Machine-learning estimates, not calculations

When Fe_int [+1] in GeO2 (rutile) is calculated with ML-r2SCAN, the migration energy is 0.47 eV.
We ran ML-HSE06 on a single Mo atom replacing Al in the first coordination shell of an extra Cr atom between lattice sites in sapphire (Al2O3) and found that its binding energy at E_F = the valence band's top is -2.86 eV.
When an interstitial O atom directly beside Cl on the O sublattice in bixbyite In2O3 (Ia-3) is calculated with estimated HSE06, the complex binding energy, Cl_O(+1) + O_i(+1) → Cl_O–O_i(+2) is -0.56 eV.
We ran ML-estimated HSE06 on the 1NN complex of N at a site normally held by As with the Mo-on-Ga substitution in zinc-blende GaAs (F-43m) and found that its neutral-state association energy is 0.45 eV.
We ran ML-HSE06 on the Hf_Si-V_O complex in Si2N2O (Cmc21) (remark: shallow levels aren't counted) and found that its 0/-1 thermodynamic level (from VBM) is 4.96 eV.
We ran ML-r2SCAN on interstitially diffusing In carrying total charge +3 in LiTaO3 (R3c) (rhombohedral) and found that its migration barrier is 2.04 eV.
When As replacing an Al atom paired with Ni at an Al site in zinc-blende AlAs is calculated with estimated HSE06, the binding energy of the complex formed via As_Al(0) + Ni_Al(-1) → As_Al–Ni_Al(-1) is 0.18 eV.
We ran ML-HSE06 on a nearest-neighbor pair of an extra, interstitial N atom and a Li_i interstitial in wurtzite AlN (remark: shallow levels aren't counted) and found that its energy of the +1/0 transition above the valence band top is 1.88 eV.